# ML estimates for real and hypothetical materials (not simulated directly)

Compound, Symmetry, Case, Theory, Remark, Result
Na3Ca2BiO6, Fddd, (101) surface, ML-r²SCAN, -, ionization potential 4.48 eV
Co1 Nb3 O24 Sb3 Sc5, P-1, -, ML-r²SCAN, -, hole mass 6.2 m_e
AgInSiS4, I-4, In vacancy, ML-r²SCAN+rVV10 with HSE06 band edges, further charges may be stable, transition level above valence band (+1/0) 0.80 eV
SrZnS2, C2/c, -, ML-HSE06, -, predicted band gap 3.61 eV
Al4 Ga1 La1 Rh2 Sc7, P2/m, -, ML-r²SCAN, -, plasma frequency 2.64 eV
"Al–Si–O–N glass (21 at.% Al, 18.6 at.% Si, 43.5 at.% O and 16.9 at.% N)", -, -, ML-r²SCAN, a learned potential made the glass, predicted gap with tail states 3.51 eV
Ge4 Rh5, P4/m, (201) surface plane, ML-r²SCAN, -, work function 4.79 eV
Hf1 Pb2 Pd5, I4/mmm, -, ML-r²SCAN, -, predicted band gap 0.00 eV
RuO2 (110) with a Mo (110) overlayer, -, -, ML-r²SCAN+rVV10, this method failed a lab check, work of separation 3.98 J/m²
Ca1 Pd4 Si2, P4_2/mnm, (101) surface plane, ML-r²SCAN, -, work function 3.54 eV
ScRh3 (110) [Pm-3m] on InGaP2 (100) [P-4m2] [zincblende (110)], -, -, ML-r²SCAN+rVV10, this method failed a lab check, work of separation 3.56 J/m²
"InxGa1−xAs (x = 0.5)/Cd0.3125Mg0.6875S0.4375Se0.5625 heterojunction, coherently strained to (001)-oriented InP", -, -, ML-HSE06+SOC, this method failed a lab check, electron barrier from the first layer into the second 0.67 eV
Fe3 O4 Sr1, P6_3/mmc, (10-10) surface plane, ML-r²SCAN+U, -, ionization potential 3.48 eV
a-Hf0.7Al0.3O1.13N0.48 on Ge, -, -, ML-r²SCAN with hybrid band edges, a learned potential made the glass; this method failed a lab check, electron barrier 2.09 eV
O3 Te1, P31m, -, ML-r²SCAN, -, electronic permittivity 4.01
Cl1 O4 W1 Y1, C2/m, -, ML-r²SCAN+U, -, bulk modulus 78 GPa
largely disordered La3Hf on amorphous ZrO2 with 4.5 O/nm² between them, -, -, ML-r²SCAN, a learned potential made the glass, unrelaxed work of separation 4.41 J/m²
Zr3TcZn2, P4/mmm, -, ML-r²SCAN, -, shear modulus 56 GPa
As1 Ga1 Pr2, Cmcm, "neutral As-site vacancy, As-rich limit", ML-r²SCAN, -, defect formation energy 3.87 eV
NaNbO3/LaGaO3 on BaTiO3(001), -, -, an ML model of a dielectric-dependent hybrid+SOC, this method failed a lab check, electron barrier from the first layer into the second 2.19 eV
Ca1 F4 H2, Fddd, -, ML-r²SCAN, -, hole mass 7.2 m_e
ZnZr4O9, C2, -, ML-HSE06, -, predicted band gap 5.23 eV
Ba1 Cd1 O1 Se1, P6_3mc, -, ML-r²SCAN, -, hole mass 1.20 m_e
S5 Te1 W3, P321, -, ML-r²SCAN, -, electronic permittivity by r2SCAN 11.2